Estimates, from a fitted model

# ML-estimated workfunction [eV]
Ba2Ca4GaAs5 3.19
Bi1.91Ga0.09Te1.85Se1.15 5.08
AuB3 5.22
Zn(SbTe2)2 4.97
PdV2S4Se2 5.24
TlBi0.36Sb0.64Te2 4.77
Pd0.06Au0.94 5.21
V0.02Ti0.98 4.23
K2N3I0.9Br0.1 4.04
La0.88Sr0.12B6 2.60
H6PtCNF3 5.27
orthorhombic CdHg4C6S6Br3.9I0.1N6 (space group Fmm2, no. 42) 5.31
Pr0.9Tm0.1B5.87 3.10
CoGe2 4.76
La0.18Sr0.82B6 2.73
RuOCl 5.48
K3Mg9N7 2.95
SrP6 4.25
Ce0.99La0.01B6.09 2.59
IrTa8 4.42
SmGa3 3.93
Se2Cl 5.09
hexagonal LaHCl2 (space group P63/mmc, no. 194) 4.01
La0.42Sr0.58MnO3 4.84